Estimated by a model fitted to DFT

Compound	System	Functional	Charge-neutral pair binding energy [eV]
monoclinic HfO2	Na_Hf substitution paired with a H_i interstitial	ML-predicted HSE06	5.43
4H-SiC	1NN complex of an interstitial O atom with one Pt atom in place of a host C atom	ML-estimated HSE06	1.5